Machine-learning estimates, not calculations

monoclinic HfO2 in P2_1/c, no. 14, nearest-neighbor B(Hf)–C(O) pair by ML-estimated HSE (remark: shallow levels aren't counted) -> E_CBM - E(3+/5+) 3.67 eV